Estimates, from a fitted model

For each compound: ML-estimated formation enthalpy per atom [eV/atom]; ML-estimated Debye temperature [K]; ML-estimated melting point [K]; ML-estimated hardness [GPa]
BClO (No. 129), -1.90 255 400 2.89
C₄O₃, -0.37 260 398 2.85
B5AgS8, -0.46 283 921 4.13
Sc₅Te₃, -1.08 260 2006 3.72
Rh₈Bi₃, -0.09 254 1466 2.70
RhNaI₄, -0.64 125 685 0.89
LiSi7, -0.07 581 1158 7.7
ReTi₂Br₄Cl₅, -1.29 136 517 1.35
ZrPr₂Se₅, -1.94 245 1811 2.98
FeClS, -0.81 260 914 2.56
Cs2Se (Fm-3m), -1.31 110 921 0.403
KTlSe₂ (No. 122), -0.74 152 831 0.73
Ge2V, -0.17 492 1442 7.1
Y3Ga, -0.43 247 1528 1.70
Sb₃Tl₃In₂Se₉, -0.39 154 817 0.58
Al2N3 (Pnnm), -1.08 936 1725 22.0